These calculated values have been blurred a little, so none is exact

| Compound | Space group | System | Functional | Remark | Result |
|---|---|---|---|---|---|
| diamond-cubic Ge | Fd-3m | C on Ge's site next to a vacancy of Ge | approximate HSE06 | - | (3−/2−) defect level above the top of the valence band 0.08 eV |
| cubic gallium antimonide | - | Ga on the Sb site next to a Zn-for-Ga substitution (GaSb–ZnGa) | approximate HSE06 | Ga_Sb(0) may not be converged | binding energy of the complex (positive = bound) for Fermi level at the valence band maximum 0.17 eV |
| zinc-blende gallium arsenide | F-43m, #216 | vacancy-assisted diffusion of substitutional Te on As sites, q = -2 | approximate r2SCAN | - | 3D migration energy barrier Em 3.13 eV |
| rutile germania | P42/mnm, #136 | Al-for-Ge substitution next to a Ga-for-Ge substitution (AlGe–GaGe) | approximate HSE06 | - | binding energy of the complex (positive = bound) for neutral pair from neutral constituents -0.04 eV |
| wurtzite aluminum nitride | - | Y-for-Al substitution next to an Al vacancy (YAl–VAl) | approximate HSE06 | Y_Al–v_Al can rearrange into a lower defect; v_Al can rearrange into a lower defect | binding energy of the complex (positive = bound) for neutral pair from neutral constituents 0.56 eV |
| 3C-SiC | F-43m | B on C's site next to N on C's site | approximate HSE06 | - | binding energy of the complex (positive = bound) for B_C[1−] + N_C[1+] ⇌ (B_C-N_C)[0] 0.34 eV |
| bixbyite indium(III) oxide | Ia-3, #206 | Sn-for-In substitution next to an O self-interstitial (Sn_In–O_i) | approximate HSE06 | - | (1−/1+) defect level below the bottom of the conduction band 0.55 eV |
| silicon-I | - | substitutional Au next to substitutional Sb (AuSi–SbSi) | approximate HSE06 | - | binding energy of the complex (positive = bound) for Au_Si[0] + Sb_Si[1+] ⇌ (Au_Si-Sb_Si)[1+] -0.07 eV |
| wurtzite zinc oxide | - | Ga-for-Zn substitution next to a Sn-for-Zn substitution (GaZn–SnZn) | approximate HSE06 | - | (1+/3+) defect level above the top of the valence band 2.59 eV |
| periclase (magnesium oxide) | - | B-for-Mg substitution next to the H interstitial (B_Mg–H_i) | approximate HSE06 | - | binding energy of the complex (positive = bound) for B_Mg[1+] + H_i[1+] ⇌ (B_Mg-H_i)[2+] 0.96 eV |
| ordered Hf0.5Zr0.5O2 | Pc, #7 | Al-for-Zr substitution next to a Sr-for-Hf substitution (AlZr–SrHf), ordered alloy | approximate HSE06 | the host may rearrange around Al_Zr–Sr_Hf(0); the host may rearrange around Al_Zr–Sr_Hf(-1) | (1−/0) defect level below the bottom of the conduction band 3.94 eV |
| alpha-Al2O3 | R-3c | La on Al's site next to interstitial Cu | approximate HSE06 | - | binding energy of the complex (positive = bound) for neutral pair from neutral constituents 0.6 eV |
| zinc-blende ZnTe | - | Cl-for-Te substitution next to a Zn vacancy (ClTe–VZn) | approximate HSE06 | - | (1−/0) defect level above the top of the valence band 0.03 eV |
| low quartz (silica) | - | C-for-Si substitution next to the K interstitial (C_Si–K_i) | approximate HSE06 | - | (0/1+) defect level above the top of the valence band 4.96 eV |
| diamond-cubic carbon | Fd-3m, #227 | vacancy-assisted diffusion of substitutional Ge on C sites, q = -2 | approximate HSE06 | - | 3D migration energy barrier Em 8.53 eV |
| monoclinic HfO2 | P21/c | S on O's site next to Ta on Hf's site | approximate HSE06 | a level of S_O–Ta_Hf may be missing | binding energy of the complex (positive = bound) for S_O[0] + Ta_Hf[1+] ⇌ (S_O-Ta_Hf)[1+] 0.13 eV |
| beta-gallium(III) oxide | C2/m, #12 | Ca-for-Ga substitution next to a Li-for-Ga substitution (CaGa–LiGa) | approximate HSE06 | - | (1−/0) defect level above the top of the valence band 2.26 eV |
| cubic boron nitride | - | Be-for-B substitution next to a N vacancy (BeB–VN) | approximate HSE06 | v_N can rearrange into a lower defect | binding energy of the complex (positive = bound) for Fermi level in the middle of the gap 1.91 eV |
| hexagonal gallium nitride | - | Mg-for-Ga substitution next to a P-for-N substitution (MgGa–PN) | approximate HSE06 | Mg_Ga–P_N can rearrange into a lower defect | binding energy of the complex (positive = bound) for Mg_Ga[1−] + P_N[0] ⇌ (Mg_Ga-P_N)[1−] -0.43 eV |
| hafnon (hafnium silicate) | - | F-for-O substitution next to a Ti-for-Hf substitution (FO–TiHf) | approximate HSE06 | - | binding energy of the complex (positive = bound) for neutral pair from neutral constituents 2.71 eV |
| beta-silicon nitride | - | H interstitial next to the O interstitial (H_i–O_i) | approximate HSE06 | the host may rearrange around H_i–O_i(-1); the host may rearrange around O_i(-2) | binding energy of the complex (positive = bound) for Fermi level in the middle of the gap 2.72 eV |
| La2O3 | P-3m1 | Fe migration by the interstitial mechanism, hexagonal, charge +1, unpaired electrons: 3 | approximate HSE06 | - | 2D migration barrier in the (0 0 1) plane 1.16 eV |
| InGaZnO4 | P2/m | Si on Ga's site next to Zn on Ga's site, an ordered alloy | approximate HSE06 | - | binding energy of the complex (positive = bound) for neutral pair from neutral constituents 2.92 eV |
| CuAu-I ordered InGaAs2 | P-4m2 | C on As's site next to interstitial H, an ordered alloy | approximate HSE06 | - | binding energy of the complex (positive = bound) for Fermi level at the valence band maximum 1.79 eV |